{"compound": "YRh on Si (111), with segregated B", "method": "ML-r2SCAN with HSE06 band edges", "remark": "this method failed a lab check", "electron barrier height [eV]": 0.45}